Estimated by a model fitted to DFT

Compound, Case, Method, Remark, -1/-2 level below the conduction band minimum [eV]
β-Si3N4, vacant Si site beside Li on the Si site, estimated HSE06, shallow levels aren't counted, 3.76